Surrogate-model predictions

InP in F-43m, +3 state of I(P) diffusing via V(P), zinc-blende; ML-estimated r2SCAN; migration barrier 2.43 eV
alpha-Al2O3, Fe_i defect in the first coordination shell of the O_i defect; ML-predicted HSE06; E_B (neutral) 2.51 eV
Pt in Fm-3m, Pt-site Nb with an adjacent Pt vacancy, fcc; ML-r2SCAN; migration barrier 1.39 eV
rock-salt MgO, complex of a Fe interstitial and a Ni interstitial; ML-HSE06; complex binding energy with E_F at the conduction band's bottom 0.55 eV
wurtzite ZnO in P63mc, F_O-Sc_Zn pair; surrogate HSE06; binding energy with the Fermi level at mid-gap -0.66 eV
wurtzite GaN in P63mc, first-neighbour pair formed by the Y-on-Ga substitution and an extra H atom between lattice sites; ML-HSE06; binding energy at E_F = mid-gap 0.54 eV
zinc-blende GaAs, single As vacancy directly beside Ca substituting for Ga; ML-predicted HSE06 (remark: shallow levels aren't counted); transition level below conduction band (0/-2) 0.28 eV
ZnSe, Si atom at an interstitial site in the -2 charge state, zinc-blende; ML-predicted r2SCAN; energy barrier for diffusion (excluding formation) 0.97 eV
β-Si3N4, As on Si's site next to Sb on Si's site; estimated HSE06 (remark: shallow levels aren't counted); thermodynamic -2/-4 level above the valence band 5.56 eV
tetragonal GeO2, nearest-neighbour configuration of the Y_Ge substitutional defect and an extra Li atom between lattice sites; ML-HSE06; pair binding energy at total charge +1 0.32 eV
HfZrO4 in Pc, Cu_Zr substitutional defect immediately neighbouring substitutional Sr on the Zr site, an ordered alloy; surrogate HSE06 (remark: shallow levels aren't counted); transition level above valence band (-2/-3) 1.73 eV
zinc-blende GaP, chlorine substituting for phosphorus next to an In_Ga substitution; ML-HSE06 (remark: shallow levels aren't counted); transition level above valence band (+1/0) 1.47 eV